Table 1. Selected properties of NiS2H2. ML-estimated formation enthalpy: -0.32 eV per atom